Approximate values from a learned model for possibly hypothetical materials (not calculations).

Formula; Space group; Method; Remark; Highest phonon wavenumber at q = 0 (without LO–TO splitting) [cm⁻¹]
Al7BN8; Cm; ML-DFT-r2SCAN; without LO-TO splitting; 847
TcH₃C₂O₂F₂; P-1; ML-r2SCAN+rVV10; without LO-TO splitting; 3153
CrBiO₄Cl; C2/m; ML-DFT-r2SCAN; without LO-TO splitting; 967
RuMg₂Tl₂H₈; Pbam; ML-DFT-r2SCAN; without LO-TO splitting; 2064
ZnCu₂O₃; Imm2; ML-DFT-r2SCAN; without LO-TO splitting; 564
Cs4Si7GeN12; P-1; ML-DFT-r2SCAN; without LO-TO splitting; 1101
CuDy₃GeSe₇; P6₃; ML-DFT-r2SCAN; without LO-TO splitting; 297
Hg₄Ba₅Se₁₀; Fmm2; ML-r2SCAN+rVV10; without LO-TO splitting; 244